Machine-learning estimates for materials that may not exist (not first-principles results):

Fr18Pb5TiSb12O36 in Cm
functional: ML-HSE
calculated density: 6.39 g/cc

Cu3POTe3 in Cm
functional: ML-r²SCAN
characteristic Debye temperature Θ: 215 K

In0.6875Al0.25Ga0.0625P/ZnS0.5Se0.25Te0.25, (110) orientation, at the in-plane lattice constant of AlAs
functional: ML-HSE06+SOC
estimated Eg(ZnS0.5Se0.25Te0.25): 2.15 eV

ZrSi2SnRh4 in P6/mmm
functional: ML-r²SCAN
solar absorptance of an opaque sample: 45.6 %

Ca4La4Zn7AgPd4 in P-31m
functional: ML-r²SCAN
bandwidth of hyperbolic dispersion: 0.000 eV

VPt8 in I4/mmm
functional: ML-r²SCAN
S-wave velocity VS: 2.15 km s⁻¹

Cu6Ga2Sb in P-62m
functional: ML-r²SCAN
N(EF) with SOC: 0.251 per eV per atom

PdRe2O8 in C2/c
functional: ML-r²SCAN
cohesive energy (E_coh): 5.30 eV per atom

Ba3Hf6V8Cr2O39 in I-42d
functional: ML-r2SCAN+U shifted to the HSE06 gap
estimated absorption onset relative to the band gap: 0.139 eV

LaPdAu2 in P4/mmm
functional: ML-r²SCAN
Im ε_inter at ħω = 0.5 eV: 32.4

LiVAs2 in Cmcm
functional: ML-r²SCAN
LSPR quality factor −ε′/ε″ (λ = 633 nm): 0.02

Ta42Si8Ni8Pt9 in Cmmm
functional: ML-r²SCAN
remark: probably metallic, and in good metals electrons carry most of the heat
minimum lattice thermal conductivity κ_min: 0.88 W m-1 K-1